These calculated values have been blurred a little, so none is exact.

Estimated segregation energy per defect for a Σ11(113) grain boundary in Rh with P in hole 1 (approximate HSE06 (Ansatz, on a learned potential's structure, mesh ang: 24)): about -0.49 eV.
The value we adopt for the approximate r2SCAN with HSE06 band edges electron barrier of TaRh3 on 4H-SiC(000-1) (remark: this method failed its lab check) is 1.1 eV.
We consider Si₀.₇₁₈₇₅Ge₀.₂₁₈₇₅Sn₀.₀₆₂₅/Ge, (001) orientation, at the in-plane lattice constant of Ge, for which the approximate HSE06+SOC electron barrier from the first layer into the second is about 0.37 eV.
The table lists the approximate HSE06 hybrid DFT binding energy (positive if they attract) (between neutral defects) for Te_As–Vac_As in zincblende gallium arsenide (F-43m) (remark: the host may rearrange around Te_As–v_As(0); Te_As–v_As can rearrange into a lower defect; v_As can rearrange into a lower defect) as 1.15 eV.
